{"formula": "(111)-oriented triclinic InNb₂Y₆ surface", "sg": "P-1", "xc": "ML-r2SCAN+U", "E_surf [J/m2]": 1.2}